Within ML-r2SCAN meta-GGA, La4BRu4Pt5 [Immm] is found to have a first (lowest) plasmon energy of 12 eV.